Machine-learning estimates, not calculations

- BaAl2O4(0001)/BaF2(111) stack: ML-r2SCAN+rVV10 interface separation energy 1.28 J/m^2
- BiSe2(100)/LiAlSi(110) stack: ML-r2SCAN+rVV10 interface separation energy 1.44 J/m^2
- P63/mmc WSe2(0001) on I4/mmm CaO2(001): ML-r2SCAN+rVV10 interface separation energy 0.34 J/m^2
- P63mc CdSe(0001)A on P-3m1 BaMg2Bi2(0001): ML-r2SCAN+rVV10 interface separation energy 0.92 J/m^2
- TiO2(101) (P4_2/mnm)/La2Si2O7(001) stack: ML-r2SCAN+rVV10 interface separation energy 1.58 J/m^2
- Pm-3m Rb3AuO(100) on P4/nmm ThOS(001): ML-r2SCAN+rVV10 interface separation energy 0.61 J/m^2
- Pt(111)/Mo-terminated MoB2(0001) (rhombohedral MoB2 type) interface: ML-r2SCAN+rVV10 (remark: this method has passed no lab check, and failed one on pairs that react) work of interfacial separation per unit area 4.96 J/m^2
- PtF4(010)/IrF3(01-12) stack: ML-r2SCAN+rVV10 interface separation energy 1.35 J/m^2